# Machine-learning estimates for known or invented materials (not calculations)

Calculations on the (0001) surface of Ba3La7H3O22 (space group R-3m) with ML-DFT (r2SCAN) yield an E_vac − E_VBM of 4.25 eV.
Calculations on Se0.57Al0.27Te0.16 glass with ML-r²SCAN+D3 (remark: a learned potential made the glass) yield a predicted Eg excluding tail states of 1.45 eV.
Calculations on Al0.9Si0.1Ox glass with ML-r²SCAN with HSE06's shift (remark: a learned potential made the glass; this method failed a lab check) yield a predicted Eg (Tauc) of 5.68 eV.
With ML-hybrid DFT (HSE06), we obtain for NiPt(PH3)4(C2O4)2·4H2O (space group I222) a predicted band gap of 4.69 eV.
Calculations on melt-quenched amorphous Ge₆Si₂₂As₂₂S₅₀ (at.%) with ML-hybrid DFT (HSE06) (remark: a learned potential made the glass) yield a predicted Eg excluding tail states of 2.74 eV.
With ML-hybrid DFT (HSE06), we obtain for Ba3Er4O9 (space group R32) an electronic dielectric constant of 3.71.
With ML-DFT (r2SCAN), we obtain for Pt solute in Co at 450 K a grain-boundary segregation free energy ΔG_seg of -0.31 eV.
Calculations on RbCd4InTe3S2 (space group R-3) with ML-r²SCAN+rVV10 yield a predicted band gap of 1.31 eV.
Calculations on interstitial Na (Na_i) in CsZnScS3 (space group Cmcm) (in the growth that favours it most) with ML-r²SCAN+rVV10 with HSE06 band edges (remark: further charges may be stable) yield a formation energy for EF in the middle of the band gap of 0.78 eV.
Calculations on Fd-3m HfW2(100) on I-42d MgSiAs2(100) with ML-r²SCAN+rVV10 with HSE06 band edges (remark: this method failed a lab check) yield an electron injection barrier of 0.75 eV.
Calculations on a neutral V vacancy in Zr2VAl3 (space group P3m1) (V-rich) with ML-DFT (r2SCAN) yield an E_form of 1.95 eV.
With ML-HSE06+SOC, we obtain for In0.0625Al0.9375As0.5625P0.4375/CdS0.75Se0.25 on InP(001) (remark: this method failed a lab check) a conduction band offset ΔEc (positive if lower in In0.0625Al0.9375As0.5625P0.4375) of -0.59 eV.